Compound; Functional; Remark; Effective work function [eV]
AuMo on amorphous HfO2; ML-r2SCAN meta-GGA; "a learned potential made the glass; this method failed a lab check"; 4.33
MoNb electrode on a-Al2O3, with 2 O/nm² at the interface; ML-r2SCAN meta-GGA; "a learned potential made the glass; this method failed a lab check"; 4.07
AuZr electrode on a-Al2O3; ML-r2SCAN meta-GGA; "a learned potential made the glass; this method failed a lab check"; 3.84
Ta3Bi electrode on a-HfSiO4; ML-r2SCAN meta-GGA; "a learned potential made the glass; this method failed a lab check"; 4.40
crystalline NbZrN2 electrode on a-Al2O3; ML-r2SCAN meta-GGA; "a learned potential made the glass; this method failed a lab check"; 4.08
crystalline TaZrN2 electrode on a-HfO2; ML-r2SCAN meta-GGA; "a learned potential made the glass; this method failed a lab check"; 4.29
crystalline Nb3HfN4 electrode on a-ZrO2, with 4.5 O/nm² at the interface; ML-r2SCAN meta-GGA; "a learned potential made the glass; this method failed a lab check"; 4.56
crystalline AlMo electrode on a-Al2O3, with 4.5 O/nm² at the interface; ML-r2SCAN meta-GGA; "a learned potential made the glass; this method failed a lab check"; 4.22
Co3W electrode on a-Al2O3; ML-r2SCAN meta-GGA; "a learned potential made the glass; this method failed a lab check"; 4.32
largely disordered MoHf on amorphous Al2O3; ML-r2SCAN meta-GGA; "a learned potential made the glass; this method failed a lab check"; 3.72
Co3Bi electrode on a-Al2O3; ML-r2SCAN meta-GGA; "a learned potential made the glass; this method failed a lab check"; 4.34
AuLa on amorphous HfO2; ML-r2SCAN meta-GGA; "a learned potential made the glass; this method failed a lab check"; 3.37
Ni3Ag electrode on a-SiO2; ML-r2SCAN meta-GGA; "a learned potential made the glass; this method failed a lab check"; 4.06
Be3Ta electrode on a-HfO2, with 4.5 O/nm² at the interface; ML-r2SCAN meta-GGA; "a learned potential made the glass; this method failed a lab check"; 3.73
Hf3Pb on amorphous HfO2 with 2 O/nm² between them; ML-r2SCAN meta-GGA; "a learned potential made the glass; this method failed a lab check"; 3.54
Lu3Ag electrode on a-Al2O3; ML-r2SCAN meta-GGA; "a learned potential made the glass; this method failed a lab check"; 3.41
MnSi electrode on a-HfO2; ML-r2SCAN meta-GGA; "a learned potential made the glass; this method failed a lab check"; 4.09
IrRe on amorphous Al2O3 with 7 O/nm² between them; ML-r2SCAN meta-GGA; "a learned potential made the glass; this method failed a lab check"; 6.06
NiNb on amorphous HfSiO4; ML-r2SCAN meta-GGA; "a learned potential made the glass; this method failed a lab check"; 4.19
BeSr electrode on a-Al2O3, with 7 O/nm² at the interface; ML-r2SCAN meta-GGA; "a learned potential made the glass; this method failed a lab check"; 3.19
crystalline Si3Au electrode on a-HfO2, with 7 O/nm² at the interface; ML-r2SCAN meta-GGA; "a learned potential made the glass; this method failed a lab check"; 3.93
crystalline Pd3V electrode on a-Al2O3, with 4.5 O/nm² at the interface; ML-r2SCAN meta-GGA; "a learned potential made the glass; this method failed a lab check"; 5.43
Zr3Ti electrode on a-Al2O3; ML-r2SCAN meta-GGA; "a learned potential made the glass; this method failed a lab check"; 3.69
crystalline V3BeC4 electrode on a-Al2O3, with 2 O/nm² at the interface; ML-r2SCAN meta-GGA; "a learned potential made the glass; this method failed a lab check"; 3.84